{"compound": "BaCaSc8Ru6Sb2", "space_group": "C222", "method": "ML-r2SCAN", "bulk modulus B [GPa]": 72}
{"compound": "SrZn₁₅SeS₁₅", "space_group": "#7", "method": "ML-HSE06", "estimated band gap [eV]": 3.15}
{"compound": "RbGa₃As₂P₄O₂₀", "space_group": "#26", "method": "ML-r2SCAN", "E_form [eV/atom]": -2.09}
{"compound": "Hf2Ir2BiSb", "space_group": "P21", "method": "ML-HSE06", "estimated band gap [eV]": 0.98}
{"compound": "amorphous Hf56Al44 oxynitride with 17% N", "method": "ML-r²SCAN with HSE06's shift", "remark": "a learned potential made the glass; this method failed a lab check", "estimated Tauc band gap [eV]": 4.34}
{"compound": "YZn₅Al₇", "space_group": "#44", "method": "ML-r2SCAN", "estimated band gap [eV]": 0.00}
{"compound": "(001)-oriented Ta₂VPt surface", "space_group": "#131", "method": "an ML model of the study of adsorption in HSE06 (starting from r²SCAN's structures)", "E_ads(H) from HSE06 [eV]": -1.04}
{"compound": "C10H12O4", "space_group": "P21/c", "method": "ML-r2SCAN", "optical dielectric constant": 2.74}
{"compound": "amorphous Au94Sc6 oxide", "method": "ML-r²SCAN+rVV10", "remark": "a learned potential made the glass", "formation energy [eV/atom]": -0.72}
{"compound": "Rb₂HgSnTe₄", "space_group": "#121", "method": "ML-r2SCAN", "G-modulus [GPa]": 10.1}
{"compound": "Sr₄Nb₂WO₁₂", "space_group": "#160", "method": "ML-r2SCAN", "E_form [eV/atom]": -3.09}
{"compound": "Te₆Mo₂IrRh", "space_group": "#216", "method": "ML-HSE06", "estimated band gap [eV]": 0.41}